Source of all values: a machine-learned model estimating the named method's output, not calculations or measurements. Some random noise has been added.

Going by surrogate HSE06, the binding energy for the 1NN complex of a single La atom replacing Ga with a vacant O site in β-Ga2O3 (remark: all defects neutral) should be about 1.09 eV.
Method: surrogate HSE06; property: vacancy-dopant cluster binding energy (amount by which the neutral cluster lies below all its isolated neutral parts); structure: a monovacancy with one Ga and two In substituted in its first shell in Si; value: about 5.02 eV.
The surrogate HSE06 functional places the trapping energy (energy released when the neutral cluster binds one more neutral interstitial) for the defect in Ge made by adding the C interstitial to a vacancy decorated with one Al on adjacent substitutional sites at 4.8 eV.
Q: What is the surrogate r2SCAN segregation energy (energy change on moving the dopant from inside the semiconductor to its most stable interface site) for the Ag interstitial at the interface of Rh on Si(001) (remark: an idealized interface)? A: -2.1 eV.
The surrogate HSE06 result for the binding energy (separated minus paired, all defects neutral) of interstitial Zn in the first coordination shell of interstitial Na in zinc-blende AlAs is 1.2 eV.
For a single vanadium interstitial at the boundary between Si(110) and a film of PdSi (remark: an idealized interface), the surrogate r2SCAN energy of segregation (dopant at the optimal interface site minus dopant in the semiconductor) is about -1.52 eV.
Checked the surrogate HSE06 binding energy (separated minus paired, all defects neutral) for GaN (P63mc) containing the S_N substitutional defect and the Au interstitial as nearest neighbours and got 1.67 eV.
Result for Cu(111) on Sr-ended SrZrO3(101) (orthorhombic perovskite structure) with 13.4 Al atoms per square nanometre trapped beneath the film (remark: this method failed a lab check: a work of adhesion's change between two substrates), surrogate r2SCAN+rVV10 level, relaxed separation energy per unit area: 1.6 J/m2.
Method: surrogate HSE06; property: pair binding energy (energy of the isolated neutral defects minus that of the neutral pair); structure: substitutional S on the Se site as a nearest neighbour of one P atom in place of a host Se atom in WSe2 (P63/mmc); value: about 0.17 eV.
The predicted trapping energy (energy released when the neutral cluster binds one more neutral interstitial) for a single Ni interstitial held at a dopant-vacancy complex of composition Zn4V in Ge, using surrogate HSE06, is 1.72 eV.
We consider the nearest-neighbour configuration of an interstitial Au atom and S on the Si sublattice in silicon, for which the surrogate HSE06 binding energy (cost of moving the two defects far apart, all species neutral) is about 1.3 eV.
When θ-Al2O3 containing one Au atom in an interstitial position and one Fe atom in an interstitial position as nearest neighbours is treated with surrogate HSE06, the binding energy (drop in energy from two distant neutral defects to one neutral pair) is 2.51 eV.
At the surrogate HSE06 level, the neutral-state binding energy for the C_Ge substitutional defect with a vacancy on the Si sublattice as its nearest neighbour in SiGe (F-43m) is about 0.7 eV.
In the surrogate r2SCAN description of a single Fe interstitial at the Tl (hcp)/Ge(001) interface (remark: an idealized interface), the segregation energy per dopant atom is about -0.8 eV.
What does surrogate r2SCAN give for the segregation energy (dopant energy at the best interface site minus that inside the semiconductor) of an extra vanadium atom between lattice sites at the interface of SiGe(001) with an overlayer of LaSi2 (ThSi2 type) (remark: an idealized interface)? -1.49 eV.
